{"compound": "C8H18N3OP", "space_group": "P-1, no. 2", "method": "ML-r2SCAN+rVV10", "valence-band hole effective mass [m_e]": 10.9}
{"compound": "Sr7Th14TiTe6As23", "space_group": "Immm, no. 71", "method": "ML-r2SCAN+rVV10", "predicted band-gap energy [eV]": 0.00}
{"compound": "amorphous ZrO2 with a TiW metal gate, with 7 interfacial O atoms per nm²", "method": "ML-r²SCAN", "remark": "a learned potential made the glass; this method failed a lab check", "effective gate work function φm,eff [eV]": 3.86}
{"compound": "BaRa2Pr6Hg3O15", "space_group": "P6422", "method": "ML-r²SCAN", "ε∞": 4.43}
{"compound": "orthorhombic RuB2(001) contact to orthorhombic AlInN2(100) [wurtzite (11-20)]", "method": "ML-r2SCAN+rVV10 with HSE06 band edges", "remark": "this method failed a lab check", "φBn [eV]": 0.70}
{"compound": "P3221 SiO2(10-10) on P63/mmc MoTe2(0001)", "method": "ML-r2SCAN+rVV10 with HSE06 band edges", "Ev(film) - Ev(substrate) [eV]": -4.14}
{"compound": "Ta3C2N", "space_group": "P63/mmc", "system": "neutral N vacancy, N-rich", "method": "ML-r²SCAN", "defect formation energy [eV]": 2.48}
{"compound": "interface of InAsP (68.75% P) with GaAsSb (6.25% Sb), strained to InP (001)", "method": "ML-HSE06 + SOC", "remark": "this method failed a lab check", "Ev(first layer) - Ev(second layer) [eV]": -0.44}
{"compound": "AgAsTe3F6", "space_group": "C2/m, no. 12", "method": "ML-GW (G₀W₀@r2SCAN)", "predicted band-gap energy [eV]": 2.52}
{"compound": "Mg6Sn2Pt", "space_group": "P-3m1, no. 164", "method": "ML-r²SCAN", "B0 [GPa]": 55}
{"compound": "Hf3TiSn4C2O16", "space_group": "P21/c", "method": "ML-r²SCAN", "predicted band-gap energy [eV]": 2.19}
{"compound": "Mg2Rh5B4", "space_group": "Cmm2", "system": "(110) surface", "method": "ML-r²SCAN", "specific surface energy [J/m²]": 1.85}
{"compound": "TaNbC2", "space_group": "P63/mmc", "system": "(10-10) surface", "method": "ML-r²SCAN", "vacuum work function [eV]": 3.80}
{"compound": "H22PbC28N6O8", "space_group": "P-1, no. 2", "method": "ML-r2SCAN+rVV10", "formation energy from the elements [eV atom⁻¹]": -0.20}
{"compound": "DyBiSbAsSe6", "space_group": "P2_1/m, no. 11", "system": "hydrogen in an interstitial position (H_i)", "method": "ML-r2SCAN+rVV10 with HSE06 band edges", "remark": "further charges may be stable; 4f levels left out", "E(0/+) - E_VBM [eV]": 0.94}
{"compound": "lithium indium double tungstate", "space_group": "C2/c, no. 15", "system": "at a temperature of 300 K", "method": "ML-r²SCAN", "lattice thermal conductivity without isotope scattering [W m-1 K-1]": 3.7}
{"compound": "CeFePd2Sb2", "space_group": "Pmn2_1, no. 31", "method": "ML-HSE", "predicted band-gap energy [eV]": 0.00}
{"compound": "As(01-12)/PtTe2 monolayer contact", "method": "ML-r2SCAN+rVV10", "work of adhesion W_adh for rigid separation [J/m²]": 0.38}
{"compound": "CuGaS2", "space_group": "I-42d", "system": "Ni on Cu's site, in the growth that favours it most", "method": "ML-r2SCAN with HSE06 band edges", "remark": "further charges may be stable", "formation energy (EF = Eg/2) [eV]": 0.35}
{"compound": "CuZn(110) on top of ThO2(110)", "method": "ML-r2SCAN+rVV10 with HSE06 band edges", "φBn [eV]": 3.17}
{"compound": "BaSrZrSnRu2O10", "space_group": "Pbcm", "method": "ML-r²SCAN", "predicted band-gap energy [eV]": 0.14}
{"compound": "Pd2Cd3", "space_group": "P4132", "system": "(310) surface", "method": "ML-r2SCAN+rVV10", "specific surface energy [J/m²]": 1.24}
{"compound": "tetragonal HgCdTe2(100) [zincblende (110)] with a cubic MgSe2(110) overlayer", "method": "ML-r2SCAN+rVV10", "remark": "this method failed a lab check", "work of separation (WoS) [J/m²]": 0.53}
{"compound": "amorphous As43Se42S11Ge4", "method": "ML-HSE", "remark": "a learned potential made the glass", "predicted band gap (tail states excluded) [eV]": 2.22}
{"compound": "amorphous Mg68Zn32 oxide", "method": "ML-r2SCAN+rVV10", "remark": "a learned potential made the glass", "density (d) [g cm⁻³]": 3.77}
{"compound": "Ag(001) on top of LaOCl(001)", "method": "ML-r2SCAN+rVV10 with HSE06 band edges", "φBn [eV]": 1.44}
{"compound": "Ca2Tb2Te5", "space_group": "P-3m1", "method": "ML-r2SCAN+rVV10", "modulus of elasticity in shear [GPa]": 18.6}
{"compound": "Sn2SbRu10", "space_group": "P6_3/m, no. 176", "method": "ML-GGA-PBEsol", "B0 [GPa]": 251}
{"compound": "ZrGe6BiRuPt4", "space_group": "R3m, no. 160", "method": "ML-r²SCAN", "predicted band-gap energy [eV]": 0.00}
{"compound": "ordered Zr0.8Ti0.2C", "space_group": "R-3m, no. 166", "method": "ML-r²SCAN", "modulus of elasticity in shear [GPa]": 171}
{"compound": "K2BaCaNb2O8", "space_group": "P-3m1", "method": "ML-HSE", "ε∞": 3.00}
{"compound": "hexagonal BN(0001) with a perovskite NdScO3(100) overlayer", "method": "ML-r2SCAN+rVV10", "remark": "this method failed a lab check", "work of separation (WoS) [J/m²]": 0.41}